Estimates, from a fitted model

Table. ML-estimated bulk modulus [GPa].
CoNaAs: 46.8
La0.9Mn0.1: 28.5
PbCeFe: 61
Cr2.04Se2.97Te0.03: 63
I2O7: 28.2
EuPd2.1S0.9B0.48: 108
Ga3Al9Si: 76
YTiZrSc: 61
NiB4: 227
Ni22Pt: 193
Gd2ZrO5: 138
Cd2Ce: 53
Eu2TeI2: 24.6
Ba6CoC2N7: 51
Rh2Al9Ba: 85
Gd2Si3Rh (P-62c, hexagonal): 106